These calculated values have been blurred a little, so none is exact

approximate hybrid DFT (HSE06) run on monoclinic HfO2 in P21/c, Al on Hf's site next to a vacancy of O finished: donor level (0/+1) above Ev = 4.63 eV